# Machine-learning estimates

ML-r2SCAN+rVV10 predicts that YAg₃P₂S₈ [C2/c] (remark: without LO-TO splitting) has a highest-frequency Γ mode without LO–TO splitting of 581 cm^-1.